Q: What does ML-r²SCAN give for Gd8Mg14Zn2Ir7Ru (F-43m)?
A: The shear modulus is 34.8 GPa.

Q: What does ML-r²SCAN give for B₄Cu₁₈IrMg₃Y₄ (#166)?
A: The shear modulus is 56 GPa.